Estimated by a model fitted to DFT

Formula; Symmetry; Case; Functional; Result
ZrO2; -; Cl_O–V_O pair in charge state +3, tetragonal; ML-estimated r2SCAN; diffusion barrier 1.39 eV
polar orthorhombic HfO2; -; Re on interstitial sites [0]; ML-estimated r2SCAN; kinetic barrier to long-range diffusion 2.36 eV
TiN; Fm-3m; Co_N–V_N pair, rock-salt; estimated r2SCAN; long-range migration barrier 3.43 eV
GaAs; -; vacancy-assisted Si on As sites (with V_As), q = +2, zinc-blende; ML-estimated r2SCAN; rate-limiting migration barrier 2.21 eV
Al2O3; R-3c; N migration by the interstitial mechanism, corundum, charge +1; ML-estimated r2SCAN; migration barrier 2.58 eV
SiC; -; Ta(i) [+2], 3C; ML-estimated HSE06; long-range migration barrier 1.82 eV
NiSi; Pnma; C on Ni moving with a neighbouring V_Ni, orthorhombic; surrogate r2SCAN; kinetic barrier to long-range diffusion 2.08 eV
β-Ga2O3; -; I in interstitial configuration in charge state +1; ML-r2SCAN; migration barrier 0.31 eV
ZnO; -; interstitial S atom carrying total charge -2, wurtzite; ML-predicted r2SCAN; long-range migration barrier 1 eV
wurtzite BeO; -; interstitially diffusing Au with charge 0; ML-estimated r2SCAN; migration enthalpy 0.92 eV
W; -; vacancy-assisted Cd on W sites (with V_W), bcc; ML-predicted r2SCAN; diffusion barrier 2.09 eV